Surrogate-model predictions

compound & space group & case & method & remark & result \\
\hline
zinc-blende silicon carbide & - & Ni-Sc pair (Ni$_{\mathrm{i}}$–Sc$_{\mathrm{Si}}$) & estimated HSE & - & association energy ((Sc$_{\mathrm{Si}}$-Ni$_{\mathrm{i}}$) (q = +1) formed from Sc$_{\mathrm{Si}}$ (q = 0) + Ni$_{\mathrm{i}}$ (q = +1), positive means attraction) 1.39 eV \\
sphalerite zinc telluride & - & Lu-As pair (Lu$_{\mathrm{Zn}}$–As$_{\mathrm{Zn}}$) & ML-HSE & shallow levels aren't counted & double donor level (2+/+) above E$_{v}$ 0.78 eV \\
beta-gallium(III) oxide & - & O-Mo pair (O$_{\mathrm{i}}$–Mo$_{\mathrm{Ga}}$) & ML-predicted HSE & - & association energy (neutral pair from neutral constituents, positive means attraction) 1.49 eV \\
rutile tin dioxide & - & Ta-K pair (Ta$_{\mathrm{Sn}}$–K$_{\mathrm{Sn}}$) & ML-HSE & shallow levels aren't counted & double donor level (2+/+) above E$_{v}$ 0.18 eV \\
wurtzite gallium nitride & P6$_{3}$mc, #186 & Mn-La pair (Mn$_{\mathrm{i}}$–La$_{\mathrm{Ga}}$) & ML-estimated HSE & - & association energy (Fermi level at the conduction band minimum, positive means attraction) 0.23 eV \\
HfO2 & P21/c & P migration by the vacancy mechanism, monoclinic, on O's site, paired with a vacancy of O, charge +1 & ML-predicted HSE & - & migration barrier 2.63 eV \\
theta-aluminum oxide & - & Li-As pair (Li$_{\mathrm{i}}$–As$_{\mathrm{O}}$) & estimated HSE & - & association energy ((As$_{\mathrm{O}}$-Li$_{\mathrm{i}}$) (q = 0) formed from As$_{\mathrm{O}}$ (q = -1) + Li$_{\mathrm{i}}$ (q = +1), positive means attraction) 0.98 eV \\
diamond cubic silicon & Fd$\bar{3}$m, #227 & Li-P pair (Li$_{\mathrm{i}}$–P$_{\mathrm{Si}}$) & ML-predicted HSE & shallow levels aren't counted & transition level (2+/0) above E$_{v}$ 0.87 eV \\
quartz (silica) & P3$_{2}$21, #154 & O-As pair (O$_{\mathrm{i}}$–As$_{\mathrm{O}}$) & surrogate HSE & - & association energy ((As$_{\mathrm{O}}$-O$_{\mathrm{i}}$) (q = +2) formed from As$_{\mathrm{O}}$ (q = +1) + O$_{\mathrm{i}}$ (q = +1), positive means attraction) 4.4 eV \\
cubic BN (boron nitride) & F$\bar{4}$3m, #216 & Si-Be pair (Si$_{\mathrm{N}}$–Be$_{\mathrm{B}}$) & surrogate HSE & - & association energy ((Be$_{\mathrm{B}}$-Si$_{\mathrm{N}}$) (q = -2) formed from Be$_{\mathrm{B}}$ (q = -1) + Si$_{\mathrm{N}}$ (q = -1), positive means attraction) -1.53 eV \\
Si2N2O & Cmc21 & As on O's site next to Ni on Si's site & ML-HSE & - & association energy ((As$_{\mathrm{O}}$-Ni$_{\mathrm{Si}}$) (q = +3) formed from As$_{\mathrm{O}}$ (q = +2) + Ni$_{\mathrm{Si}}$ (q = +1), positive means attraction) 4.09 eV \\
zinc-blende gallium antimonide & - & diffusion of interstitial Ru, q=0 & ML-estimated r²SCAN & - & migration barrier 0.73 eV \\
zinc-blende ZnSe & - & diffusion of interstitial Sr, q=+2 & estimated HSE & - & migration barrier 1.25 eV \\
cubic diamond (carbon) & - & Ga-Ga pair (Ga$_{\mathrm{C}}$–Ga$_{\mathrm{C}}$) & surrogate HSE & shallow levels aren't counted & acceptor ionization energy (0/-) 3.45 eV \\
tungstenite (tungsten disulfide) & P6$_{3}$/mmc, #194 & S-Sb pair (S$_{\mathrm{i}}$–Sb$_{\mathrm{W}}$) & ML-predicted HSE & - & association energy (neutral pair from neutral constituents, positive means attraction) 0.24 eV \\
baddeleyite (zirconium dioxide) & - & Sb-N pair (Sb$_{\mathrm{Zr}}$–N$_{\mathrm{O}}$) & surrogate HSE & - & association energy ((N$_{\mathrm{O}}$-Sb$_{\mathrm{Zr}}$) (q = -2) formed from N$_{\mathrm{O}}$ (q = -1) + Sb$_{\mathrm{Zr}}$ (q = -1), positive means attraction) -0.16 eV \\
2H-aluminum nitride & - & vacancy-Fe pair (V$_{\mathrm{N}}$–Fe$_{\mathrm{Al}}$) & ML-predicted HSE & - & association energy ((Fe$_{\mathrm{Al}}$-V$_{\mathrm{N}}$) (q = 0) formed from Fe$_{\mathrm{Al}}$ (q = -1) + V$_{\mathrm{N}}$ (q = +1), positive means attraction) 1.77 eV \\
cubic gallium arsenide & - & O-Ag pair (O$_{\mathrm{i}}$–Ag$_{\mathrm{Ga}}$) & surrogate HSE & shallow levels aren't counted & acceptor ionization energy (0/-) 0.31 eV \\
rock-salt titanium nitride & - & N-vacancy-assisted migration of N-site Sc & estimated r²SCAN & - & migration barrier 3.68 eV \\
monoclinic ordered Hf$_{0.5}$Zr$_{0.5}$O$_{2}$ & Pc, #7 & Fe-Be pair (Fe$_{\mathrm{Hf}}$–Be$_{\mathrm{Zr}}$), atomically ordered alloy & surrogate HSE & shallow levels aren't counted & double donor level (2+/+) above E$_{v}$ 0.61 eV \\
beta-silicon nitride & P6$_{3}$/m, #176 & Mn-C pair (Mn$_{\mathrm{i}}$–C$_{\mathrm{Si}}$) & surrogate HSE & - & association energy ((C$_{\mathrm{Si}}$-Mn$_{\mathrm{i}}$) (q = +1) formed from C$_{\mathrm{Si}}$ (q = 0) + Mn$_{\mathrm{i}}$ (q = +1), positive means attraction) 1.88 eV \\
ceria (cerium dioxide) & - & Ni-Co pair (Ni$_{\mathrm{i}}$–Co$_{\mathrm{i}}$) & estimated HSE & shallow levels aren't counted & triple donor level (3+/2+) above E$_{v}$ 2.19 eV \\
Ge & Fd-3m & Nb migration by the vacancy mechanism, diamond-cubic, on Ge's site, paired with a vacancy of Ge, charge +2 & ML-predicted r²SCAN & - & migration barrier 1.55 eV \\
anatase titanium dioxide & - & diffusion of interstitial Zn, q=0 & ML-r²SCAN & - & migration barrier 0.83 eV \\
bixbyite indium(III) oxide & - & diffusion of interstitial Si, q=+2 & surrogate r²SCAN & - & migration barrier 1.54 eV \\
cubic boron arsenide & - & H-In pair (H$_{\mathrm{i}}$–In$_{\mathrm{B}}$) & estimated HSE & - & association energy (neutral pair from neutral constituents, positive means attraction) 0.15 eV \\
rock-salt magnesium oxide & - & vacancy-Nb pair (V$_{\mathrm{O}}$–Nb$_{\mathrm{Mg}}$) & ML-HSE & - & association energy ((Nb$_{\mathrm{Mg}}$-V$_{\mathrm{O}}$) (q = +5) formed from Nb$_{\mathrm{Mg}}$ (q = +3) + V$_{\mathrm{O}}$ (q = +2), positive means attraction) -2.58 eV \\
fluorite-type calcium fluoride & - & diffusion of interstitial S, q=-2 & ML-r²SCAN & - & migration barrier 1.04 eV \\
cubic aluminum arsenide & - & Be-La pair (Be$_{\mathrm{i}}$–La$_{\mathrm{Al}}$) & ML-HSE & - & association energy (neutral pair from neutral constituents, positive means attraction) 0.28 eV \\
monoclinic InGaZnO$_{4}$ (IGZO) & P2/m, #10 & Y-Te pair (Y$_{\mathrm{Zn}}$–Te$_{\mathrm{O}}$), atomically ordered alloy & ML-estimated HSE & - & association energy ((Te$_{\mathrm{O}}$-Y$_{\mathrm{Zn}}$) (q = +1) formed from Te$_{\mathrm{O}}$ (q = 0) + Y$_{\mathrm{Zn}}$ (q = +1), positive means attraction) 0.13 eV \\
rhombohedral LaAlO3 & R-3c & Sc on La's site next to interstitial Li & ML-predicted HSE & - & association energy ((Sc$_{\mathrm{La}}$-Li$_{\mathrm{i}}$) (q = +1) formed from Sc$_{\mathrm{La}}$ (q = 0) + Li$_{\mathrm{i}}$ (q = +1), positive means attraction) 0.35 eV \\
2H-molybdenum disulphide & P6$_{3}$/mmc, #194 & Hf-F pair (Hf$_{\mathrm{Mo}}$–F$_{\mathrm{S}}$) & ML-predicted HSE & - & association energy (neutral pair from neutral constituents, positive means attraction) 1.71 eV \\